A fitted model's guesses (not simulated directly):

[ML-r²SCAN+rVV10] Se-S glass (28 at.% S, balance Se) (remark: a learned potential made the glass): formation energy relative to the pure elements = 0.10 eV per atom
[ML-r2SCAN] amorphous Cu60Nb26Si14 (remark: a learned potential made the glass): formation energy relative to the pure elements = -0.03 eV per atom
[ML-r²SCAN+rVV10] Zn-Si-O glass (cation ratio Zn:Si = 94:6) (remark: a learned potential made the glass): formation energy relative to the pure elements = -1.66 eV per atom
[ML-r²SCAN+rVV10] amorphous In49Zn45Sn6 oxide (remark: a learned potential made the glass): formation energy relative to the pure elements = -1.68 eV per atom
[ML-r2SCAN] W-Ni-Zr glass (23 at.% Ni and 21 at.% Zr, balance W) (remark: a learned potential made the glass): formation energy relative to the pure elements = 0.19 eV per atom
[ML-r²SCAN+rVV10] B17.6Hf11.2Zr8.6O55.7N6.9 glass (remark: a learned potential made the glass): formation energy relative to the pure elements = -2.96 eV per atom
[ML-r²SCAN+rVV10] tellurium niobium oxide glass (Te0.58Nb0.42O2.21) (remark: a learned potential made the glass): formation energy relative to the pure elements = -1.88 eV per atom
[ML-r²SCAN+rVV10] bismuth zinc lead oxide glass (Bi0.61Zn0.29Pb0.1O1.305) (remark: a learned potential made the glass): formation energy relative to the pure elements = -1.32 eV per atom
[ML-r²SCAN+rVV10] (Y0.8La0.2)2O3 glass (remark: a learned potential made the glass): formation energy relative to the pure elements = -3.76 eV per atom
[ML-r²SCAN+rVV10] In-Zn-Al-O glass (cation ratio In:Zn:Al = 79:16:5) (remark: a learned potential made the glass): formation energy relative to the pure elements = -1.82 eV per atom
[ML-r²SCAN+rVV10] lanthanum niobium bismuth silicon oxide glass (La0.65Nb0.13Bi0.12Si0.1O1.68) (remark: a learned potential made the glass): formation energy relative to the pure elements = -3.29 eV per atom
[ML-r²SCAN+rVV10] Te-P-S-Ta glass (23 at.% P, 21 at.% S and 13 at.% Ta, balance Te) (remark: a learned potential made the glass): formation energy relative to the pure elements = -0.16 eV per atom
[ML-r²SCAN+rVV10] Al-Nb-Si-O glass (cation ratio Al:Nb:Si = 82:12:6) (remark: a learned potential made the glass): formation energy relative to the pure elements = -3.15 eV per atom
[ML-r²SCAN+rVV10] amorphous Zn44Ge27W23Ga6 oxide (remark: a learned potential made the glass): formation energy relative to the pure elements = -1.87 eV per atom
[ML-r²SCAN+rVV10] gallium indium zinc zirconium oxide glass (Ga0.42In0.34Zn0.21Zr0.03O1.41) (remark: a learned potential made the glass): formation energy relative to the pure elements = -1.90 eV per atom
[ML-r²SCAN+rVV10] amorphous Ni61Zr39 oxide (remark: a learned potential made the glass): formation energy relative to the pure elements = -2.66 eV per atom